LaPd3 on a ZnO(10-10) substrate; ML-r2SCAN with HSE06 band edges (remark: this method failed a lab check); electron barrier height -0.31 eV
MgZnSe2 [Pna21], Al on Mg's site; ML-DFT-HSE06 (remark: further charges may be stable); (+1/0) CTL above the VBM 3.11 eV
Ge/AlSb0.8125As0.1875 heterojunction, (001) orientation, at the in-plane lattice constant of InP; ML-HSE06 with spin–orbit coupling (remark: this method failed a lab check); conduction-band edge of the second layer above that of the first layer 0.55 eV
a-SiO2–Sb3In interface; ML-DFT-r2SCAN (remark: a learned potential made the glass); unrelaxed work of separation 0.12 J m-2
As2S10Zn5 [No. 21]; ML-HSEsol; total (electronic + ionic) dielectric constant 8.3
BiInSi2 [I-42d]; ML-r2SCAN+rVV10; formation energy 0.17 eV per atom
AlAs3Ca2Pd4 [No. 115]; ML-DFT-r2SCAN; formation energy -0.85 eV per atom
Cs3IS (111) [No. 129]; ML-DFT-r2SCAN; ionization energy 2.90 eV
K6O7Ti2 [No. 14]; ML-DFT-r2SCAN; high-frequency dielectric constant ε∞ (r2SCAN) 2.71
Mo3Na2O12Ti [No. 1]; ML-DFT-r2SCAN; high-frequency dielectric constant ε∞ (r2SCAN) 4.24
Fe7InN8 [No. 8], at T = 300 K; ML-DFT-r2SCAN; isotopically pure lattice thermal conductivity 34 W/m-K
AlHfNb5Sn [No. 25]; ML-DFT-r2SCAN; formation energy -0.22 eV per atom
largely disordered NiSr on amorphous Al2O3; ML-DFT-r2SCAN (remark: a learned potential made the glass); unrelaxed work of separation 2.84 J m-2
MnO4Rb [No. 62]; ML-DFT-HSE06; optical permittivity ε_opt 2.70
Sr6ScB3O10F4 [P1]; ML-DFT-r2SCAN; optical permittivity ε_opt 2.82
InAs/Al0.25Ga0.75As0.625Sb0.375 on GaAs(001); ML-HSE06 with spin–orbit coupling (remark: this method failed a lab check); valence-band edge of the first layer above that of the second layer -0.08 eV
glassy Li-doped Al2O3 (22 cation % Li); ML-DFT-r2SCAN (remark: a learned potential made the glass); total dielectric constant (electronic + ionic) 8.1
C6H16GaNO [No. 4], O vacancy defect (Vac_O); ML-DFT-HSE06 (remark: further charges may be stable); (+1/0) CTL above the VBM 1.52 eV
TlTbP2Se6 [P21]; ML-r2SCAN+rVV10; average electron effective mass 1.16 m_0
Be13Tb [No. 226]; ML-DFT-r2SCAN; bulk modulus B 115 GPa
amorphous Si39Ta35Al26 oxide; an ML model of a learned potential; dens. 4.07 g/cc
GaSb0.0625As0.9375/Ge heterojunction, (001) orientation, at the in-plane lattice constant of Al0.3125Ga0.6875As; ML-HSE06 with spin–orbit coupling (remark: this method failed a lab check); valence-band edge of the first layer above that of the second layer -0.45 eV
glassy Y-Si-Sr-O (cation ratio Y:Si:Sr = 47:41:12); ML-DFT-HSE06 (remark: a learned potential made the glass); estimated bandgap with tail states 5.50 eV
Tl2KMoCl6 [Fm-3m]; ML-r2SCAN+U+rVV10; formation energy -1.44 eV per atom
Er4Nd3Pt3 [No. 186]; ML-DFT-r2SCAN; plasma frequency 1.63 eV
Hf2Ni on Ga2AsSb(001); ML-DFT-r2SCAN; specific interface energy γi -0.01 J m-2
Ge0.96875Si0.03125/Ga0.0625Al0.9375P heterojunction, (001) orientation, at the in-plane lattice constant of Si0.375Ge0.625; ML-HSE06 with spin–orbit coupling (remark: this method failed a lab check); conduction-band edge of the second layer above that of the first layer -0.49 eV
Ni(100)/ML Sb2Te3; ML-r2SCAN+rVV10 with HSE06 band edges (remark: this method failed a lab check); electron barrier height -0.18 eV
Be(0001) bonded to V2O5(001) (shcherbinaite type); ML-r2SCAN+rVV10 (remark: this method failed a lab check); separation work 1.75 J m-2
Ti2N on an InP(100) substrate; ML-r2SCAN with HSE06 band edges (remark: this method failed a lab check); electron barrier height 0.35 eV
ordered Mg0.4Cd0.6Te0.2S0.8 (010) [No. 8], from the bulk band edges; ML-DFT-r2SCAN; ionization energy 5.50 eV
P-3m1 Pr2O2Se(0001) on Fm-3m Mg2Ge(111); ML-r2SCAN+rVV10 (remark: this method failed a lab check); ideal work of separation (W_sep) 0.87 J m-2